Values estimated by a neural network for materials that may not exist (not simulated directly)

Nd₆GaSe₃S₂ in C2/m, no. 12 by ML-r²SCAN+rVV10 → optical reflectivity R at 633 nm 37.6 %
V₂WRu₉ in R3m, no. 160 by ML-r2SCAN meta-GGA → optical reflectivity R at 633 nm 66.8 %